Output of a DFT surrogate for known or invented materials (not first-principles results).

[ML-HSE06] ZrAlFeO₅ [Cmcm]: formation energy = -2.80 eV/atom
[ML-r2SCAN] amorphous SiO₂/HfO₂ interface modified by an oxide layer of 75 at.% P and 25 at.% Pa on a cation basis (remark: a learned potential made the glass; this method failed a lab check; the HfO2 is largely crystalline): threshold shift = -0.555 V